1. BaLa2O4 [Pnma, No. 62], vacancy-mediated Ba self-diffusion, ion charge: 2, path: the easiest: ML-HSE06 on a learned potential's paths migration barrier 0.7 eV
2. LiLuS3Sr [C2/m, No. 12], vacancy-mediated Li self-diffusion, ion charge: 2, path: the easiest: ML-r2SCAN+rVV10 on a learned potential's paths migration barrier 1.0 eV
3. Ti2GaN [P63/mmc], N migration by the vacancy mechanism, path: the easiest: ML-r2SCAN on a learned potential's paths migration barrier 3.6 eV
4. Ca6Al9Ga7Cu3 [F-43m], Ga migration by the interstitial mechanism, path: the easiest: ML-r2SCAN on a learned potential's paths migration barrier 0.5 eV
5. Cu2FeF9 [P-3m1], Cu migration by the interstitial mechanism, charge: 2, path: the easiest: ML-HSE06 on a learned potential's paths migration barrier 1.1 eV
6. AgMg2GaSe4 [I-42m], Ag migration by the interstitial mechanism, charge: 1, path: the easiest: ML-r2SCAN on a learned potential's paths migration barrier 0.2 eV
7. In6O12Sn [R-3, No. 148], vacancy-mediated O self-diffusion, ion charge: -2, path: the easiest: ML-r2SCAN on a learned potential's paths migration barrier 0.9 eV
8. AlInN2 [P-4m2, No. 115], interstitial Al diffusion, ion charge: 3, path: the easiest: ML-HSE06 on a learned potential's paths migration barrier 2.0 eV
9. NiCo2S4 (nickel cobalt sulfide) [Fd-3m, No. 227], vacancy-mediated S self-diffusion, path: the easiest: ML-r2SCAN on a learned potential's paths migration barrier 1.3 eV
10. Cd2CuGaS4 [P2, No. 3], interstitial Ga diffusion, ion charge: 2, path: the easiest: ML-r2SCAN+rVV10 on a learned potential's paths migration barrier 0.7 eV
11. MgO4Rh2 [I41md, No. 109], vacancy-mediated Mg self-diffusion, ion charge: 2, path: the easiest: ML-HSE06 on a learned potential's paths migration barrier 0.8 eV
12. STe3Zn4 [P-43m, No. 215], interstitial S diffusion, path: the easiest: ML-HSE06 on a learned potential's paths migration barrier 0.7 eV
13. BaCuSi4O10 (Han blue) [Pm, No. 6], vacancy-mediated Ba self-diffusion, ion charge: 2, path: the easiest: ML-r2SCAN on a learned potential's paths migration barrier 2.0 eV
14. AlO6TaTi [Pc, No. 7], vacancy-mediated O self-diffusion, ion charge: -2, path: the easiest: ML-HSE06 on a learned potential's paths migration barrier 1.2 eV
15. Au3In [Pm-3m], Au migration by the vacancy mechanism, path: the easiest: ML-r2SCAN on a learned potential's paths migration barrier 0.3 eV
16. GaGeTe3 [R3m], Ge migration by the vacancy mechanism, path: the easiest: ML-r2SCAN on a learned potential's paths migration barrier 1.0 eV
17. NNb2Sn [Immm, No. 71], interstitial N diffusion, path: the easiest: ML-r2SCAN on a learned potential's paths migration barrier 1.1 eV
18. GeNi3 [Pm-3m, No. 221], interstitial Ni diffusion, path: the easiest: ML-r2SCAN on a learned potential's paths migration barrier 0.4 eV
19. Ac2Se3 [P3, No. 143], vacancy-mediated Ac self-diffusion, ion charge: 3, path: the easiest: ML-r2SCAN on a learned potential's paths migration barrier 1.4 eV
20. O5SnTi2 [Cmcm, No. 63], interstitial Sn diffusion, ion charge: 2, path: the easiest: ML-r2SCAN on a learned potential's paths migration barrier 0.7 eV
21. Ba2Ni3O5 [Cmmm, No. 65], vacancy-mediated O self-diffusion, ion charge: -2, path: the easiest: ML-r2SCAN on a learned potential's paths migration barrier 1.1 eV
22. B4Ge9SiZn [P-1, No. 2], interstitial Zn diffusion, path: the easiest: ML-r2SCAN on a learned potential's paths migration barrier 0.3 eV
23. AsBe2Ge2P3 [C2, No. 5], interstitial Be diffusion, ion charge: 2, path: the easiest: ML-r2SCAN on a learned potential's paths migration barrier 0.5 eV
24. AgP2Se6Ta [P1, No. 1], interstitial Ag diffusion, ion charge: 1, path: the easiest: ML-r2SCAN+rVV10 on a learned potential's paths migration barrier 0.4 eV